Rough figures, taken from calculations and perturbed at random

We ran approximate DFT-HSE06 on Al-site B adjacent to N-site C (BAl–CN) in wurtzite aluminum nitride (P63mc, No. 186) and found that its pairing energy for (B_Al–C_N) (q = -1) from B_Al (q = 0) + C_N (q = -1) (> 0 is attractive) is 0.67 eV. When Al-site Hf adjacent to Al-site Hf (HfAl–HfAl) in corundum (alumina) is calculated with approximate DFT-HSE06 (remark: some electrons of Hf_Al–Hf_Al(-3) may be the host's own), the trap level Et − Ev (3-/2-) is 7.91 eV. We ran approximate DFT-HSE06 on O-site N adjacent to Hf-site Ta (NO–TaHf) in orthorhombic HfO2 (hafnium oxide) (Pca21, No. 29) and found that its trap level Et − Ev (+/2+) is 1.47 eV. We ran approximate DFT-HSE06 on Ga-site Mg adjacent to O-site N (MgGa–NO) in beta-gallium oxide and found that its pairing energy for (Mg_Ga–N_O) (q = 0) from Mg_Ga (q = -1) + N_O (q = +1) (> 0 is attractive) is 0.21 eV. We ran approximate DFT-HSE06 on interstitial Al (Al_i) diffusion in zinc-blende cadmium telluride (F-43m, No. 216) (q=+1) and found that its migration energy (Em) for three-dimensional transport is 0.47 eV. We ran approximate DFT-HSE06 on interstitial Pt (Pt_i) diffusion in zinc-blende ZnSe (F-43m, No. 216) (q=0) and found that its migration energy (Em) for three-dimensional transport is 0.34 eV. We ran approximate DFT-HSE06 on Ti on In's site next to a vacancy of O in bixbyite In2O3 (Ia-3) and found that its pairing energy for EF = Ev + Eg/2 (> 0 is attractive) is -0.57 eV. When the Si–vacancy pair moving on the Zn sublattice in zinc-blende ZnS (F-43m, No. 216) (q=0) is calculated with approximate DFT-r2SCAN, the migration energy (Em) for three-dimensional transport is 2.21 eV. We ran approximate DFT-HSE06 on a vacant O site adjacent to a vacant Ti site (VO–VTi) in anatase titanium dioxide (remark: the host may rearrange around v_O–v_Ti(+2); a lower state of v_O–v_Ti(+2) may be missing; the host may rearrange around v_O–v_Ti(+1)) and found that its trap level Et − Ev (+/2+) is 0.97 eV. When Si-site Ga adjacent to a native C interstitial (Ga_Si–C_i) in 4H-silicon carbide is calculated with approximate DFT-HSE06, the pairing energy for (Ga_Si–C_i) (q = -1) from Ga_Si (q = -1) + C_i (q = 0) (> 0 is attractive) is 0.45 eV. We ran approximate DFT-HSE06 on Zr-site Sc adjacent to a vacant O site (ScZr–VO) in monoclinic zirconia (P21/c, No. 14) and found that its trap level Et − Ev (0/+) is 3.65 eV. When S-site C adjacent to a vacant Mo site (CS–VMo) in 2H-molybdenum disulfide (P63/mmc, No. 194) is calculated with approximate DFT-HSE06 (remark: C_S–v_Mo can rearrange into a lower defect), the pairing energy for neutral defects (> 0 is attractive) is 2.81 eV. We ran approximate DFT-r2SCAN on S migration by the vacancy mechanism in BeO (P63mc) (wurtzite, on O's site, paired with a vacancy of O, charge 0) (remark: At the highest saddle the closed shell isn't the lowest electronic state) and found that its migration barrier in the (0 0 1) plane is 5.02 eV. We ran approximate DFT-HSE06 on O-site F adjacent to a vacant O site (FO–VO) in hafnon (hafnium silicate) and found that its trap level Et − Ev (3-/2-) is 6.63 eV. We ran approximate DFT-HSE06 on C at a substitutional site adjacent to Pt at a substitutional site (CSi–PtSi) in diamond cubic silicon and found that its trap level Et − Ev (-/0) is 0.9 eV. When interstitial Na (Na_i) diffusion in zinc-blende gallium antimonide (F-43m, No. 216) (q=+1) is calculated with approximate DFT-r2SCAN, the migration energy (Em) for three-dimensional transport is 0.88 eV. When O-site F adjacent to Ge-site Hf (FO–HfGe) in α-quartz germanium dioxide is calculated with approximate DFT-HSE06, the pairing energy for neutral defects (> 0 is attractive) is 0.55 eV. We ran approximate DFT-HSE06 on a native O interstitial adjacent to a native O interstitial (O_i–O_i) in hexagonal lanthanum oxide (P-3m1, No. 164) and found that its pairing energy for EF = Ev + Eg/2 (> 0 is attractive) is 0.25 eV. We ran approximate DFT-HSE06 on B on N's site next to C on N's site in h-BN (P63/mmc) and found that its pairing energy for (B_N–C_N) (q = 0) from B_N (q = 0) + C_N (q = 0) (> 0 is attractive) is 0.37 eV. We ran approximate DFT-HSE06 on Si-site C adjacent to Si-site Ge (CSi–GeSi) in β-silicon nitride and found that its trap level Et − Ev (-/0) is 4.2 eV. When interstitial H adjacent to interstitial H (H_i–H_i) in fluorite calcium fluoride is calculated with approximate DFT-HSE06, the pairing energy for (H_i–H_i) (q = +2) from H_i (q = +1) + H_i (q = +1) (> 0 is attractive) is -0.73 eV. We ran approximate DFT-HSE06 on Hf-site Sc adjacent to Hf-site W (ScHf–WHf) in monoclinic HfZrO4 (HZO) (Pc, No. 7) (an ordered alloy) and found that its pairing energy for (Sc_Hf–W_Hf) (q = -1) from Sc_Hf (q = -1) + W_Hf (q = 0) (> 0 is attractive) is -0.16 eV. We ran approximate DFT-HSE06 on Ga on As's site next to interstitial H in zinc-blende GaAs (F-43m) and found that its pairing energy for (Ga_As–H_i) (q = +1) from Ga_As (q = 0) + H_i (q = +1) (> 0 is attractive) is 1.52 eV. When S at a substitutional site adjacent to a lattice vacancy (SC–VC) in diamond (carbon) is calculated with approximate DFT-HSE06, the pairing energy for (S_C–Va_C) (q = 0) from S_C (q = +1) + Va_C (q = -1) (> 0 is attractive) is 9.62 eV. When the N–vacancy pair moving on the P sublattice in zinc-blende indium phosphide (F-43m, No. 216) (q=+1) is calculated with approximate DFT-r2SCAN, the migration energy (Em) for three-dimensional transport is 1.91 eV. When P on N's site next to interstitial Be in wurtzite GaN (P63mc) is calculated with approximate DFT-HSE06, the pairing energy for EF = Ev + Eg/2 (> 0 is attractive) is -0.08 eV. When a Ga-on-Zn antisite adjacent to Zn-site Li (GaZn–LiZn) in monoclinic InGaZnO4 (IGZO) (P2/m, No. 10) (an ordered alloy) is calculated with approximate DFT-HSE06, the pairing energy for p-type limit, EF = Ev (> 0 is attractive) is -0.16 eV. We ran approximate DFT-HSE06 on a vacant Sn site adjacent to interstitial H (Va_Sn–H_i) in cassiterite (tin dioxide) (remark: the host may rearrange around v_Sn–H_i(0); v_Sn–H_i can rearrange into a lower defect; the host may rearrange around v_Sn(-1); v_Sn can rearrange into a lower defect) and found that its pairing energy for (Va_Sn–H_i) (q = 0) from Va_Sn (q = -1) + H_i (q = +1) (> 0 is attractive) is 2.58 eV. We ran approximate DFT-HSE06 on Si-site B adjacent to Si-site Mg (BSi–MgSi) in quartz (silica) (P3221, No. 154) and found that its trap level Et − Ev (-/0) is 3.41 eV. When N-site C adjacent to N-site C (CN–CN) in orthorhombic Si2N2O (disilicon dinitride oxide) (Cmc21, No. 36) is calculated with approximate DFT-HSE06, the pairing energy for (C_N–C_N) (q = -1) from C_N (q = -1) + C_N (q = 0) (> 0 is attractive) is 0.24 eV. When Si-site As adjacent to a vacant Si site (AsSi–VSi) in zinc-blende SiGe (an ordered alloy) is calculated with approximate DFT-HSE06 (remark: As_Si–v_Si(-3) can rearrange into a lower defect), the pairing energy for (As_Si–Va_Si) (q = -3) from As_Si (q = +1) + Va_Si (q = -3) + e⁻ (> 0 is attractive) is 1.08 eV. When Al-site Hf adjacent to La-site Sr (HfAl–SrLa) in rhombohedral lanthanum aluminate is calculated with approximate DFT-HSE06, the pairing energy for p-type limit, EF = Ev (> 0 is attractive) is 0.36 eV.